Surrogate-model predictions

surrogate HSE run on HfO2 [Pca21], In on Hf's site next to a vacancy of O finished: complex binding energy (isolated defects minus complex) for (In_Hf-V_O)^{2+} from In_Hf^{0} + V_O^{2+} = 0.64 eV
estimated HSE run on monoclinic zirconia, complex of Cu substituting for Zr and the Ni interstitial finished: complex binding energy (isolated defects minus complex) for (Cu_Zr-Ni_i)^{+} from Cu_Zr^{-} + Ni_i^{2+} = 1.7 eV
ML-predicted HSE run on silicon-I, complex of the Fe interstitial and the H interstitial finished: complex binding energy (isolated defects minus complex) for (Fe_i-H_i)^{+} from Fe_i^{0} + H_i^{+} = 0.71 eV
ML-estimated HSE run on α-alumina [R-3c], complex of Ga substituting for O and Nb substituting for Al finished: complex binding energy (isolated defects minus complex) for (Ga_O-Nb_Al)^{3-} from Ga_O^{2-} + Nb_Al^{-} = 0.91 eV
ML-estimated HSE run on 4H-silicon carbide, complex of antisite C on the Si sublattice and Ti substituting for Si finished: complex binding energy (isolated defects minus complex) for neutral defects = 0.07 eV